ML-r2SCAN+rVV10 predicts that LiZn(100) on LaCuOSe(100) (remark: this method failed a lab check) has an ideal work of separation (W_sep) of 1.15 J m-2. ML-r2SCAN+rVV10 gives TaNi2(001) on WSe2(0001), coincidence cell 2 (remark: this method failed a lab check) an ideal work of separation (W_sep) of 1.11 J m-2. ML-r2SCAN+rVV10 predicts that TaO2(100) on V2AlC(0001) (remark: this method failed a lab check) has an ideal work of separation (W_sep) of 3.30 J m-2. ML-r2SCAN+rVV10 predicts that Li2S(110) on CaNiTi2O6(110) [I4mm] [perovskite (100)], coincidence cell 2 (remark: this method failed a lab check) has an ideal work of separation (W_sep) of 0.95 J m-2. ML-r2SCAN+rVV10 predicts that ThO2(111) on SrMg2As2(10-11) (remark: this method failed a lab check) has an ideal work of separation (W_sep) of 0.67 J m-2. ML-r2SCAN+rVV10 gives Fd-3m ZnGa2O4(110) on C2/c BiVO4(11-1), fit 2 (remark: this method failed a lab check) an ideal work of separation (W_sep) of 1.16 J m-2. ML-r2SCAN+rVV10 gives Sr3GeO(010) on Ru2Si(001) (remark: this method failed a lab check) an ideal work of separation (W_sep) of 1.95 J m-2. ML-r2SCAN+rVV10 predicts that NiGe(101) on CoSi2(110) (remark: this method failed a lab check) has an ideal work of separation (W_sep) of 3.09 J m-2. ML-r2SCAN+rVV10 predicts that Ba2In2O5(100) on InP(110) (remark: this method failed a lab check) has an ideal work of separation (W_sep) of 2.09 J m-2. ML-r2SCAN+rVV10 predicts that Y5Ge3(10-10) on Ta(100), coincidence cell 2 (remark: this method failed a lab check) has an ideal work of separation (W_sep) of 3.10 J m-2. ML-r2SCAN+rVV10 gives MgPd(110) on SnO2(110) (remark: this method failed a lab check) an ideal work of separation (W_sep) of 1.96 J m-2. ML-r2SCAN+rVV10 predicts that PtS2(0001) on hexagonal ZnS(10-10) [4H polytype] (remark: this method failed a lab check) has an ideal work of separation (W_sep) of 0.33 J m-2. ML-r2SCAN+rVV10 predicts that Li(111) on hexagonal MoTe2(0001) (remark: this method failed a lab check) has an ideal work of separation (W_sep) of 0.76 J m-2. ML-r2SCAN+rVV10 predicts that La2Si2O7(001) on BaO(100) (remark: this method failed a lab check) has an ideal work of separation (W_sep) of 0.90 J m-2. ML-r2SCAN+rVV10 gives CaSb2O6(10-12) on WSe2(0001) (remark: this method failed a lab check) an ideal work of separation (W_sep) of 0.33 J m-2. ML-r2SCAN+rVV10 predicts that NiSb2(010) on LaCrO3(100) (remark: this method failed a lab check) has an ideal work of separation (W_sep) of 0.82 J m-2. ML-r2SCAN+rVV10 gives hexagonal GaN(10-10) on hexagonal ZnS(0001)A [4H polytype] (remark: this method failed a lab check) an ideal work of separation (W_sep) of 1.44 J m-2. ML-r2SCAN+rVV10 predicts that hexagonal MoTe2(0001) on cubic C(111) (remark: this method failed a lab check) has an ideal work of separation (W_sep) of 1.25 J m-2. ML-r2SCAN+rVV10 predicts that BaTe3(100) on LiCl(100) (remark: this method failed a lab check) has an ideal work of separation (W_sep) of 0.16 J m-2. ML-r2SCAN+rVV10 gives F-43m CdS(100) on P63/mmc Ru(10-10), fit 3 (remark: this method failed a lab check) an ideal work of separation (W_sep) of 2.85 J m-2. ML-r2SCAN+rVV10 gives Pd(111) on NbBO4(100) (remark: this method failed a lab check) an ideal work of separation (W_sep) of 1.17 J m-2. ML-r2SCAN+rVV10 predicts that KNiF3(100) on CuInSe2(110) (remark: this method failed a lab check) has an ideal work of separation (W_sep) of 0.62 J m-2. ML-r2SCAN+rVV10 predicts that LaH2(111) on Rh2O3(100) (remark: this method failed a lab check) has an ideal work of separation (W_sep) of 3.33 J m-2. ML-r2SCAN+rVV10 gives NiAl(110) on In6S7(100) (remark: this method failed a lab check) an ideal work of separation (W_sep) of 1.24 J m-2.